Estimates for ideal, clean interfaces

- I4/mmm MoSi2(110) on Fm-3m PbTe(111): ML-predicted r2SCAN+rVV10 (remark: this method failed a lab check: work of separation) work of separation W_sep 1.13 J m-2
- TiAl3-type NbGa3(001)/orthorhombic CaSnO3(100): ML-predicted r2SCAN+rVV10 (remark: this method failed a lab check: work of separation) work of separation W_sep 1.81 J m-2
- cubic NiMnSb(111)/cubic CoSi2(111): ML-predicted r2SCAN+rVV10 work of separation W_sep 3.1 J m-2
- hexagonal Hf5Si3(10-10)/tetragonal MnF2(100): ML-predicted r2SCAN+rVV10 (remark: this method failed a lab check: work of separation) work of separation W_sep 2.52 J m-2
- B2 PrHg(100)/hexagonal ZrB2(0001): ML-predicted r2SCAN+rVV10 work of separation W_sep 3.98 J m-2
- SiO2(001) [I-42d]/cubic SrSe(100): ML-predicted r2SCAN+rVV10 work of separation W_sep 1.09 J m-2
- hexagonal NbN(10-12)/cubic MgRh2O4(100): ML-predicted r2SCAN+rVV10 (remark: this method failed a lab check: work of separation) work of separation W_sep 5.4 J m-2
- cubic BaO(100)/tetragonal LaOBr(001): ML-predicted r2SCAN+rVV10 work of separation W_sep 0.34 J m-2
- hexagonal MnSb(10-10)/L12 ScRh3(100): ML-predicted r2SCAN+rVV10 work of separation W_sep 3.23 J m-2
- tetragonal BaTiO3(100)/orthorhombic La2TiO5(100): ML-predicted r2SCAN+rVV10 work of separation W_sep 2.06 J m-2
- cubic TiN(100)/cubic CdSe(110): ML-predicted r2SCAN+rVV10 (remark: this method failed a lab check: work of separation) work of separation W_sep 0.62 J m-2
- monoclinic Nb2Se(100)/D0a Cu3Al(100): ML-predicted r2SCAN+rVV10 work of separation W_sep 2.16 J m-2
- tetragonal NaMgAs(101)/tetragonal BiOCl(001): ML-predicted r2SCAN+rVV10 work of separation W_sep 0.38 J m-2
- Pm-3m SrHg(100) on Fm-3m KCl(100): ML-predicted r2SCAN+rVV10 (remark: this method failed a lab check: work of separation) work of separation W_sep 0.21 J m-2
- Fm-3m Ir2P(100) on Fm-3m Ir(111): ML-predicted r2SCAN+rVV10 work of separation W_sep 5.15 J m-2
- hexagonal NiSb(0001)/hexagonal Nb5N6(0001): ML-predicted r2SCAN+rVV10 work of separation W_sep 2.39 J m-2
- orthorhombic Sr2Ta2O7(010)/orthorhombic LaInO3(001): ML-predicted r2SCAN+rVV10 work of separation W_sep 1.33 J m-2
- rhombohedral Pt3Te4(0001)/cubic MgAu(111): ML-predicted r2SCAN+rVV10 work of separation W_sep 0.99 J m-2
- cubic Ir(100)/monoclinic SrNb2O6(010): ML-predicted r2SCAN+rVV10 (remark: this method failed a lab check: work of separation) work of separation W_sep 1.49 J m-2
- orthorhombic Ru2Si(010)/tetragonal FeNi(001): ML-predicted r2SCAN+rVV10 work of separation W_sep 4.65 J m-2
- fcc Cu(110)/orthorhombic AlInN2(010) [wurtzite (10-10)]: ML-predicted r2SCAN+rVV10 (remark: this method failed a lab check: work of separation) work of separation W_sep 2.32 J m-2
- Pnma Cs2S(100) on R-3c LaAlO3(01-12): ML-predicted r2SCAN+rVV10 work of separation W_sep 1.12 J m-2
- CrB-type TaB(001)/hexagonal Co(0001): ML-predicted r2SCAN+rVV10 work of separation W_sep 4.3 J m-2
- tetragonal BaWO4(001)/cubic LiCl(100): ML-predicted r2SCAN+rVV10 work of separation W_sep 0.4 J m-2